Task: estimate the ML-DFT-r2SCAN result for La9GdTa3Re18Sn2W6 [Pmm2, No. 25].
Answer: enthalpy of formation -0.1 eV/atom

Q: What does ML-r²SCAN+rVV10 give for Ta(110) covered by ZnGa2Se4(001) (remark: this method failed a lab check)?
A: The ideal work of separation is 2.7 J m⁻².

Task: estimate the ML-r²SCAN+rVV10 result for CsRb2GaO3 [C2/c, No. 15].
Answer: effective hole mass 11 m0

Task: estimate the ML-r²SCAN+rVV10 with HSE06 band edges result for Fm-3m K2O(110) on Fd-3m Ge(100).
Answer: VBO (film − the substrate) -2.5 eV

Q: What does ML-r²SCAN with HSE06 band edges give for the O_{i} defect in CaAl2HfO6 [P4/mmm, No. 123] (growth conditions giving the lowest defect formation energy) (remark: further charges may be stable)?
A: The ΔHf (EF = E_VBM + Eg/2) is 2.4 eV.

Task: estimate the ML-r²SCAN with HSE06 band edges result for the Li_{Sr} defect in Sr6DyAl(BO3)6 [R-3, No. 148] (remark: further charges may be stable; 4f levels left out).
Answer: acceptor level (0/−) above Ev 1.7 eV

Q: What does ML-r²SCAN+rVV10 give for Ge15As10Te75 glass (at.%) (remark: a learned potential made the glass)?
A: The density ρ is 5.4 g cm⁻³.

Q: What does ML-DFT-r2SCAN give for AgAu5Sn2 [Pbam, No. 55]?
A: The Drude plasma frequency is 6.3 eV.